Estimates, from a fitted model

ML-estimated melting temperature T_m [K]
Rb7La2Br13 = 938
Cs3NdH6 = 843
Au3Sb8 = 790
Sc2F5 = 1404
HfCO4 = 1730
La0.1Ce0.9Ir5 = 2324
Ge3PbBr16 = 399
AlVO4 (aluminum vanadate) [Pbcn] = 1447
Fe6S2O15 = 1295
PdAs = 993
OCl = 157
YVSiAu = 1724
LuAg = 1538
Ba2Nd = 985
TlBr3 (thallium(III) bromide) = 427
Eu3Pd2Br13 = 697